| formula | space group | theory | result |
|---|---|---|---|
| Sc$_{2}$TiPd$_{3}$ | #65 | ML-DFT (r2SCAN) | intraband plasma frequency 4.56 eV |
| Ag5Y2 | C2/c | ML-DFT (r2SCAN) | intraband plasma frequency 3.37 eV |
| Ca2ErSn5Pt4 | #166 | ML-DFT (r2SCAN) | intraband plasma frequency 3.76 eV |
| Mg$_{4}$ZnAl$_{5}$ | #194 | ML-DFT (r2SCAN) | intraband plasma frequency 6.29 eV |
| Sc$_{2}$Hf$_{2}$Zr$_{5}$ | #12 | ML-DFT (r2SCAN) | intraband plasma frequency 2.83 eV |
| MgRh$_{2}$Cu | #12 | ML-DFT (r2SCAN) | intraband plasma frequency 4.74 eV |
| Ho14Zn4Cu3PdRh6 | I4/mmm | ML-DFT (r2SCAN) | intraband plasma frequency 3.74 eV |
| Y$_{6}$MgTe$_{3}$Sb$_{2}$ | #12 | ML-r2SCAN+rVV10 | intraband plasma frequency 2.80 eV |
| Mg$_{3}$Mn$_{9}$Co$_{4}$ | #71 | ML-r2SCAN, from the Fermi surface | average plasma frequency 2.03 eV |
| Ga$_{2}$CoRh$_{6}$ | #69 | ML-DFT (r2SCAN) | intraband plasma frequency 4.05 eV |
| La$_{2}$Au$_{2}$Sb | #127 | ML-r2SCAN+rVV10 | intraband plasma frequency 3.43 eV |
| Zn$_{44}$Bi$_{9}$Sb$_{3}$ | #147 | ML-DFT (r2SCAN) | intraband plasma frequency 3.70 eV |